Estimated by a model fitted to DFT

{"formula": "cubic Xe(100) on tetragonal AlInAs₂(100) [zincblende (110)]", "xc": "ML-predicted r²SCAN+rVV10", "work of separation [J/m²]": 0.17}
{"formula": "face-centered cubic Pb(111) on MgCu2-type ZrW₂(111)", "xc": "ML-predicted r²SCAN+rVV10", "work of separation [J/m²]": 2.98}
{"formula": "CoAl(110) coating on Ti₅Si₃(10−10) (Mn5Si3 structure)", "xc": "ML-predicted r²SCAN+rVV10", "remark": "this method has passed no lab check, and failed one on pairs that react", "work of separation [J/m²]": 4.09}
{"formula": "Pnma Ir3Si4(100) on Pm-3m ScRh3(110)", "xc": "ML-predicted r²SCAN+rVV10", "work of separation [J/m²]": 4.99}
{"formula": "P63/mmc LaSeF(10-12) on P-3m1 CaCd2P2(0001)", "xc": "ML-predicted r²SCAN+rVV10", "work of separation [J/m²]": 0.92}
{"formula": "NaCl-type ThP(100) on cubic CoAl(100)", "xc": "ML-predicted r²SCAN+rVV10", "work of separation [J/m²]": 4.52}
{"formula": "R-3 MnTiO3(0001) on I-42d SiO2(101)", "xc": "ML-predicted r²SCAN+rVV10", "work of separation [J/m²]": 2.07}
{"formula": "Fm-3m HgF2(110) on F-43m GaAs(110)", "xc": "ML-predicted r²SCAN+rVV10", "work of separation [J/m²]": 2.02}
{"formula": "NiAl(110) on MgTiO3(0001) (ilmenite structure)", "xc": "ML-predicted r²SCAN+rVV10", "remark": "this method failed a lab check: a work of adhesion's change between two substrates", "work of separation [J/m²]": 0.71}
{"formula": "face-centered cubic Au(110) on cubic Rb₂PtCl₆(110)", "xc": "ML-predicted r²SCAN+rVV10", "remark": "this method failed a lab check: work of separation", "work of separation [J/m²]": 0.45}
{"formula": "tetragonal Pd₄S(100) on tetragonal CdZnTe₂(100) [zincblende (110)]", "xc": "ML-predicted r²SCAN+rVV10", "remark": "this method failed a lab check: work of separation", "work of separation [J/m²]": 1.63}
{"formula": "Ca(001) coating on MgGa₂O₄(001) (spinel structure)", "xc": "ML-predicted r²SCAN+rVV10", "remark": "this method failed a lab check: a work of adhesion's change between two substrates", "work of separation [J/m²]": 1.3}
{"formula": "Fm-3m Ac(110) on P-4m2 AlGaAs2(112) [zincblende (110)]", "xc": "ML-predicted r²SCAN+rVV10", "remark": "this method failed a lab check: work of separation", "work of separation [J/m²]": 1.9}
{"formula": "cubic BaSnO₃(100) on rhombohedral double perovskite Ba₂BiSbO₆(10-14)", "xc": "ML-predicted r²SCAN+rVV10", "work of separation [J/m²]": 1.46}
{"formula": "cubic LaSn₃(110) on α-CaF₂(110)", "xc": "ML-predicted r²SCAN+rVV10", "remark": "this method failed a lab check: work of separation", "work of separation [J/m²]": 0.7}
{"formula": "W5Si3-type V₅Si₃(101) on ζ-Fe2N-type V₂C(010)", "xc": "ML-predicted r²SCAN+rVV10", "work of separation [J/m²]": 5.42}
{"formula": "hexagonal Hf₃Al₃C₅(0001) on hexagonal YSi₂(10-10)", "xc": "ML-predicted r²SCAN+rVV10", "work of separation [J/m²]": 2.34}
{"formula": "cubic FeRh(100) on orthorhombic antiperovskite Ba₃GeO(010)", "xc": "ML-predicted r²SCAN+rVV10", "remark": "this method failed a lab check: work of separation", "work of separation [J/m²]": 1.32}
{"formula": "orthorhombic PdSi(101) on cubic PbS(100)", "xc": "ML-predicted r²SCAN+rVV10", "remark": "this method failed a lab check: work of separation", "work of separation [J/m²]": 0.99}
{"formula": "P42/mnm IrO2(110) on P63/mmc K3Bi(10-11)", "xc": "ML-predicted r²SCAN+rVV10", "remark": "this method failed a lab check: work of separation", "work of separation [J/m²]": 1.33}
{"formula": "hexagonal HfB₂(0001) on orthorhombic RuGa₂(010)", "xc": "ML-predicted r²SCAN+rVV10", "remark": "this method failed a lab check: work of separation", "work of separation [J/m²]": 4.29}
{"formula": "Sc(0001) on Al-ended LiAlO2(101) (γ-LiAlO2 structure)", "xc": "ML-predicted r²SCAN+rVV10", "remark": "this method failed a lab check: a work of adhesion's change between two substrates", "work of separation [J/m²]": 2.55}
{"formula": "F-43m GaAs(111)B on P63/mmc YSF(0001)", "xc": "ML-predicted r²SCAN+rVV10", "work of separation [J/m²]": 0.66}
{"formula": "monoclinic Co₂Al₉(101) on hexagonal Ti₂InN(0001)", "xc": "ML-predicted r²SCAN+rVV10", "work of separation [J/m²]": 4.21}
{"formula": "Fm-3m TbAs(100) on Fm-3m Ir(111)", "xc": "ML-predicted r²SCAN+rVV10", "work of separation [J/m²]": 2.92}
{"formula": "monoclinic Pd₅B₂(201) on hexagonal Ru(0001)", "xc": "ML-predicted r²SCAN+rVV10", "work of separation [J/m²]": 3.82}
{"formula": "orthorhombic Y₄C₅(100) on face-centered cubic Rh(100)", "xc": "ML-predicted r²SCAN+rVV10", "work of separation [J/m²]": 2.86}
{"formula": "Fm-3m LaN(100) on Pnma BaCO3(101)", "xc": "ML-predicted r²SCAN+rVV10", "work of separation [J/m²]": 0.69}
{"formula": "Bi(0001) coating on LaGaO₃(100) (orthorhombic perovskite structure)", "xc": "ML-predicted r²SCAN+rVV10", "remark": "this method failed a lab check: a work of adhesion's change between two substrates", "work of separation [J/m²]": 0.45}
{"formula": "palmierite-type Sr₃V₂O₈(0001) on rhombohedral Sb₂Te₃(0001)", "xc": "ML-predicted r²SCAN+rVV10", "work of separation [J/m²]": 0.31}
{"formula": "hexagonal C(0001) on SiO₂(100) (P4₃2₁2)", "xc": "ML-predicted r²SCAN+rVV10", "remark": "this method failed a lab check: work of separation", "work of separation [J/m²]": 0.39}
{"formula": "TiAl3-type NbGa₃(001) on tetragonal BaSe₃(001)", "xc": "ML-predicted r²SCAN+rVV10", "remark": "this method failed a lab check: work of separation", "work of separation [J/m²]": 1.57}